Task: estimate the ML-r2SCAN+rVV10 result for glassy Ta₀.₈₂Sn₀.₁₁Sb₀.₀₇ (remark: a learned potential made the glass).
Answer: material density 14.64 g/cc

Q: What does ML-HSE06 + SOC give for GaAs/Al0.875Ga0.125As0.3125P0.6875 on Al0.9375Ga0.0625P(110) (remark: this method failed a lab check)?
A: The ΔE_c (Al₀.₈₇₅Ga₀.₁₂₅As₀.₃₁₂₅P₀.₆₈₇₅ relative to GaAs) is -0.32 eV.

Task: estimate the ML-r²SCAN result for TaLaOxNy glass (Ta:La = 63:37, O:N = 94:6) (remark: a learned potential made the glass).
Answer: static relative permittivity ε_r 21.0

Q: What does an ML model of a dielectric-dependent hybrid + SOC give for Ag₀.₅K₀.₅NbO₃/BaGe₀.₇₅Sn₀.₂₅O₃ on PrScO₃(001) (remark: this method failed a lab check)?
A: The ΔE_v (K₀.₅Ag₀.₅NbO₃ relative to BaSn₀.₂₅Ge₀.₇₅O₃) is 0.21 eV.